Mn2Au (001) (I4/mmm) on top of Cr2AlC (0001) (P63/mmc); ML-r2SCAN+rVV10 (remark: this method failed a lab check); work of interfacial separation 4.1 J m⁻²
CuFe3Se5 (copper iron selenide) in P21, neutral copper vacancy defect (Vac_{Cu}), Cu-rich; ML-r2SCAN+rVV10; defect formation energy 0.8 eV
zinc sulphate in Cmcm; ML-r2SCAN; static k value 10
SrZnFeF7 (strontium zinc iron fluoride) in Cc; ML-r2SCAN+U and HSE06; static k value 10
AlN in P63mc, Zr on Al's site; ML-HSE06 (remark: further charges may be stable); (0/−) level relative to the valence band maximum 5.3 eV
non-crystalline Si0.36Al0.34Y0.3O1.68; ML-r2SCAN+rVV10 (remark: a learned potential made the glass); elastic modulus (E) 101 GPa
GeRuBrO3F in Imma; ML-r2SCAN; formation energy -1.4 eV atom⁻¹
C6H12N4O6 in P21/c, sodium interstitial defect (Na_{i}); an ML model of the study of a defect (r2SCAN, against HSE06's band edges) (remark: further charges may be stable); defect formation energy E_f (EF at midgap, most favorable chemical potentials) 1.2 eV
Ni12Au9Sn2Ge (nickel gold tin germanide) in Pmm2, (100) facet; ML-RPBE; RPBE-calculated oxygen adsorption energy ΔE_O* 1.3 eV
W(B) alloy at 700 K; ML-r2SCAN; ΔG_seg (bulk → GB) -3.4 eV
RbZn2SeClO5 in I-42d; ML-r2SCAN+rVV10; predicted band gap 3.7 eV
amorphous As49Al38La13 oxide; ML-r2SCAN+rVV10 (remark: a learned potential made the glass); energy of formation ΔEf -2.5 eV atom⁻¹
Ca4Ti8AlIn2Au9 in Pm; ML-r2SCAN; bulk elastic modulus 95 GPa
non-crystalline silicon aluminum yttrium oxynitride (Al/(Si+Al+Y) = 0.32, Y/(Si+Al+Y) = 0.09, N/(N+O) = 0.45); ML-r2SCAN+rVV10 (remark: a learned potential made the glass); elastic modulus (E) 160 GPa
KAgFe2Br8 (potassium silver iron bromide) in P-3; ML-r2SCAN+U+rVV10; effective mass (holes) 5 m0
intermetallic Cu4Au3Al in Immm; ML-r2SCAN; bulk elastic modulus 155 GPa
La0.5Bi0.5Al0.5Sc0.5O3/K0.5Ag0.5NbO3 on KTaO3(001); an ML model of a dielectric-dependent hybrid + spin-orbit coupling (remark: this method failed a lab check); valence-band edge of the first layer above that of the second layer 0.3 eV
RbK2AmV2O8 in P-3m1; ML-r2SCAN; formation energy -2.7 eV atom⁻¹
GaN covered by a-B0.7Ti0.3O1.2N0.3; ML-r2SCAN with hybrid band edges (remark: a learned potential made the glass; this method failed a lab check); ΔEc (insulator minus the semiconductor) 1.8 eV
SnC6P2H18F4 in P21/c; ML-r2SCAN; optical dielectric constant calculated with r2SCAN 2.4
Rb2ScCuP2 (rubidium scandium copper phosphide) in P-4m2; ML-r2SCAN+rVV10; directionally averaged lattice thermal conductivity κl at 300 K for a monoisotopic composition (Peierls–Boltzmann equation, r2SCAN) 2.3 W/mK
Ni (111) deposited on Li2CO3 (001); ML-r2SCAN+rVV10 (remark: this method failed a lab check); work of separation (WoS) 0.5 J m⁻²
non-crystalline Ge0.19Si0.01Se0.8; ML-r2SCAN+D3 (remark: a learned potential made the glass); per-atom formation energy -0.1 eV atom⁻¹
Al4C2SeS in I-4, magnesium replacing aluminum (Mg_{Al}); ML-r2SCAN with HSE06 band edges (remark: further charges may be stable); (0/−) level relative to the valence band maximum 1.0 eV
Zr2Si (101) (I4/mcm) on an AlN (10-10) (P63mc) substrate; ML-r2SCAN+rVV10 with HSE06 band edges (remark: this method failed a lab check); electron injection barrier 2.4 eV
Cu2SiTe4 in I-42m, (100) surface; ML-r2SCAN; work function φ 5.1 eV
Be3Si29As21P3 in Cm; ML-HSE06; high-frequency dielectric constant 10
CdSnGeO5(001) slab in I4mm, from the bulk band edges; ML-r2SCAN; ionization energy 7.3 eV
a-HfO2 with a Ru3W metal gate; ML-r2SCAN (remark: a learned potential made the glass; this method failed a lab check); effective metal work function 4.3 eV
LiPa9O20 in P-1; ML-r2SCAN (remark: without LO-TO splitting); highest-frequency Γ mode without LO–TO splitting 641 cm-1
CsBe2TlPdF9 in C2/m; ML-r2SCAN; shear modulus 13 GPa
AlGaAs2 (001)/Sc5Si3 interface; ML-r2SCAN; interfacial energy per unit area (γ_int) -0.4 J m⁻²